NiSe [Pm-3m, #221] by ML-DFT-r2SCAN -> wavelength (dip in reflectance) 446 nm
MoNiGa2 [P4/mmm] by ML-DFT-r2SCAN -> Poisson ratio 0.306
Cr<sub>2</sub>Al<sub>5</sub>Sc<sub>3</sub>O<sub>13</sub> [P4<sub>2</sub>/mnm, #136] by ML-DFT-r2SCAN -> bulk over shear modulus 2.01
ScTa4C5 [R-3m] by ML-DFT-r2SCAN -> bulk over shear modulus 1.35